The following values are all machine-learning estimates of the named functional's results, rather than calculations or measurements. Some random noise has been added.

Question: For Al substituting for Si at the boundary between Si(110) and a film of Re (hcp) (remark: an idealized interface), what is the segregation energy per atom (most stable interface position minus a position inside the semiconductor) in ML-r2SCAN? Answer: -1.79 eV.
The ML-HSE06 functional places the defect-defect binding energy for interstitial Pd in the first coordination shell of an extra Cu atom between lattice sites in ZrO2 (remark: all defects neutral) at 0.2 eV.
Note on the Pt_Ge substitutional defect next to substitutional Pt on the Ge site in germanium: neutral-pair binding energy (positive when the pair is more stable than its separate neutral parts) with ML-HSE06 is 0.1 eV.
In the case of interstitial Cu placed at the HfGe-on-Si(110) interface (remark: an idealized interface), the segregation energy (best interface site versus semiconductor bulk, negative values favour pile-up) from ML-r2SCAN is -1.93 eV.
What does ML-HSE06 give for the pair dissociation energy (energy needed to split the neutral pair into isolated neutral defects) of Ni on the Ga sublattice and the V_Sb defect in adjacent positions in the GaSb lattice? 1.07 eV.
With ML-r2SCAN, the interface segregation energy for the Be-on-Ge substitution sitting between the Li film and the Ge(110) surface (remark: an idealized interface) is -1.67 eV.
The table lists the ML-HSE06 binding energy for the nearest-neighbour configuration of an empty Si lattice site and P occupying one Zr site in zircon, ZrSiO4 (remark: all defects neutral) as 6.95 eV.
We consider the vanadium interstitial and an interstitial Nb atom in adjacent positions in the HfO2 (Pca21) lattice, for which the ML-HSE06 binding energy (cost of moving the two defects far apart, all species neutral) is 1.0 eV.
For the bulk-to-interface segregation energy of one Sc atom in an interstitial position where ScNi2Ga meets Si(111) (remark: an idealized interface), ML-r2SCAN yields -2.28 eV.
Note that the ML-HSE06 pair binding strength (energy by which the neutral pair lies below its separate neutral constituents) for Si on a host lattice site immediately neighbouring an extra Au atom between lattice sites in germanium is about 0.4 eV.
